Surrogate-model predictions

* ZnV2O6(201) grown on PbTe(100): ML-estimated r2SCAN+rVV10 ideal work of separation 0.42 J/m^2
* V(110) grown on tetragonal GeO2(110): ML-estimated r2SCAN+rVV10 (remark: this method failed a lab check: work of separation) ideal work of separation 3.28 J/m^2
* BeSe(110) grown on ScTaO4(110): ML-estimated r2SCAN+rVV10 ideal work of separation 1.36 J/m^2
* CuInS2(110) grown on MgF2(100): ML-estimated r2SCAN+rVV10 ideal work of separation 0.25 J/m^2
* CuAl2(101) grown on Co2MnGa(100): ML-estimated r2SCAN+rVV10 ideal work of separation 3.97 J/m^2
* ScS(100) grown on SiO2(001) [P4_32_12]: ML-estimated r2SCAN+rVV10 (remark: this method failed a lab check: work of separation) ideal work of separation 2.29 J/m^2
* I41/amd YSi2(001) on R-3m La2GeI2(0001): ML-estimated r2SCAN+rVV10 (remark: this method failed a lab check: work of separation) ideal work of separation 0.34 J/m^2
* Pnma GeSe(100) on P-3m1 Pr2O3(0001): ML-estimated r2SCAN+rVV10 ideal work of separation 0.55 J/m^2
* fcc Co(110) grown on bcc W(110): ML-estimated r2SCAN+rVV10 ideal work of separation 5.21 J/m^2
* Mg(0001) on NaCl(110) (rock salt type): ML-estimated r2SCAN+rVV10 (remark: this method failed a lab check: a work of adhesion's change between two substrates) ideal work of separation 0.33 J/m^2
* P4/nmm CaHBr(001) on R-3m Bi2Te2Se(0001): ML-estimated r2SCAN+rVV10 ideal work of separation 0.22 J/m^2
* Ti3AlC2(0001) grown on MgB9N(0001): ML-estimated r2SCAN+rVV10 (remark: this method failed a lab check: work of separation) ideal work of separation 3.51 J/m^2
* MgF2(110) grown on BaCeO3(001): ML-estimated r2SCAN+rVV10 ideal work of separation 1.49 J/m^2
* Co2MnGa(111) grown on TiSi2(001) [Cmcm]: ML-estimated r2SCAN+rVV10 ideal work of separation 4.27 J/m^2
* TiAl(101) grown on PbS(100): ML-estimated r2SCAN+rVV10 (remark: this method failed a lab check: work of separation) ideal work of separation 2.05 J/m^2
* Cs(100) grown on Cu(111): ML-estimated r2SCAN+rVV10 ideal work of separation 0.81 J/m^2